ML-r2SCAN+rVV10 gives the lead(100)/ML bismuth selenide contact an unrelaxed work of separation W$_{sep}$ of 0.41 J/m².
ML-r2SCAN+rVV10 gives the titanium nitride (100)/ML hafnium diselenide contact an unrelaxed work of separation W$_{sep}$ of 0.90 J/m².
ML-r2SCAN+rVV10 predicts that the niobium carbide (100)/ML molybdenum diselenide contact has an unrelaxed work of separation W$_{sep}$ of 0.67 J/m².
ML-r2SCAN+rVV10 gives the silver(110)/ML gallium selenide contact an unrelaxed work of separation W$_{sep}$ of 0.53 J/m².
ML-r2SCAN+rVV10 gives the vanadium ditelluride/ML gallium telluride contact an unrelaxed work of separation W$_{sep}$ of 0.24 J/m².
ML-r2SCAN+rVV10 predicts that monolayer SnSe2 on Co(0001) has an unrelaxed work of separation W$_{sep}$ of 3.30 J/m².
ML-r2SCAN+rVV10 predicts that the Td-MoTe$_{2}$/ML palladium disulfide contact has an unrelaxed work of separation W$_{sep}$ of 0.28 J/m².
ML-r2SCAN+rVV10 predicts that the vanadium nitride (100)/ML tin selenide contact has an unrelaxed work of separation W$_{sep}$ of 0.69 J/m².
ML-r2SCAN+rVV10 predicts that monolayer BiOCl on Ru(10-11) has an unrelaxed work of separation W$_{sep}$ of 0.64 J/m².
ML-r2SCAN+rVV10 gives monolayer WSSe (S side down) on Os(10-10) an unrelaxed work of separation W$_{sep}$ of 1.57 J/m².
ML-r2SCAN+rVV10 gives monolayer HfSe2 on Ti(10-11) an unrelaxed work of separation W$_{sep}$ of 2.43 J/m².
ML-r2SCAN+rVV10 predicts that the rhodium(100)/ML platinum disulfide contact has an unrelaxed work of separation W$_{sep}$ of 2.17 J/m².
ML-r2SCAN+rVV10 gives the cadmium(10$\bar{1}$0)/ML α-In$_{2}$Se$_{3}$ (tetrahedral indium down) contact an unrelaxed work of separation W$_{sep}$ of 0.32 J/m².
ML-r2SCAN+rVV10 gives the silver(100)/ML molybdenum diselenide contact an unrelaxed work of separation W$_{sep}$ of 0.75 J/m².
ML-r2SCAN+rVV10 gives the osmium(0001)/ML tin disulfide contact an unrelaxed work of separation W$_{sep}$ of 5.95 J/m².
ML-r2SCAN+rVV10 gives monolayer MoTe2 on Rh(111) an unrelaxed work of separation W$_{sep}$ of 1.68 J/m².